Compound  Symmetry  Functional  Remark  Result
YGe3 (001) grown on VFeSb (110)  -  ML-r²SCAN+rVV10  this method failed a lab check  ideal work of separation 2.36 J/m²
Cmcm NiB(010) on Cmcm BaPd(010)  -  ML-r²SCAN+rVV10  this method failed a lab check  ideal work of separation 1.55 J/m²
rhombohedral TaTi2AlGa2O9  No. 146  ML-r²SCAN+U  without LO-TO splitting  highest optical phonon frequency at Γ 816 1/cm
AlNbO4 (001)/tetragonal BaTiO3 (100) interface  -  ML-r²SCAN+rVV10 with HSE06 band edges  -  E_v(AlNbO4) - E_v(BaTiO3) -0.71 eV